Surrogate-model predictions

| Crystal | System | Theory | Remark | Double donor level (2+/1+) above Ev [eV] |
|---|---|---|---|---|
| baddeleyite-type hafnium oxide | Ag–C complex (Ag_{Hf}–Cᵢ) | estimated HSE | shallow levels aren't counted | 1 |